Machine-learning estimates, not calculations

ML-r²SCAN+rVV10 predicts that a hexagonal tantalum diboride (0001)/rhombohedral titanium(III) oxide (0001) stack has a work of separation (WoS) of 3.39 J/m^2.
ML-r²SCAN+rVV10 predicts that an orthorhombic copper germanium telluride (010)/orthorhombic Y₃Ge₅ (010) stack has a work of separation (WoS) of 0.97 J/m^2.
ML-r²SCAN+rVV10 gives a bcc lithium (110)/orthorhombic Nb₃B₄ (101) stack a work of separation (WoS) of 2.61 J/m^2.
ML-r²SCAN+rVV10 gives a cubic yttrium dihydride (111)/hexagonal silicon nitride (0001) stack (remark: this method failed a lab check: work of separation) a work of separation (WoS) of 2.77 J/m^2.
ML-r²SCAN+rVV10 gives a cubic TbHg (111)/orthorhombic CaTi₂O₄ (001) stack a work of separation (WoS) of 2.06 J/m^2.
ML-r²SCAN+rVV10 gives Ir(001) on CoSi(001) (FeSi structure) (remark: this method has passed no lab check, and failed one on pairs that react) an interfacial cleavage energy of 4.66 J/m^2.
ML-r²SCAN+rVV10 gives Im-3m Nb(111) on Pnma BaI2(001) (remark: this method failed a lab check: work of separation) a work of separation (WoS) of 0.92 J/m^2.
ML-r²SCAN+rVV10 gives a cubic Ta₃Al₂C (110)/silica (100) [P4₁2₁2] stack (remark: this method failed a lab check: work of separation) a work of separation (WoS) of 2.81 J/m^2.
ML-r²SCAN+rVV10 predicts that a δ-NbN (100)/tetragonal boron arsenate (100) stack (remark: this method failed a lab check: work of separation) has a work of separation (WoS) of 1.07 J/m^2.
ML-r²SCAN+rVV10 gives a cubic BaMoO₃ (110)/orthorhombic lanthanum scandate (100) stack (remark: this method failed a lab check: work of separation) a work of separation (WoS) of 2.86 J/m^2.
ML-r²SCAN+rVV10 gives an orthorhombic V₂B₃ (111)/hexagonal cobalt (101̄0) stack a work of separation (WoS) of 3.9 J/m^2.
ML-r²SCAN+rVV10 gives a rhombohedral CuRhO₂ (101̄4)/tetragonal boron arsenate (100) stack a work of separation (WoS) of 1.2 J/m^2.